Task: estimate the ML-r2SCAN result for C₅Ti₄W (No. 87).
Answer: bulk modulus 294 GPa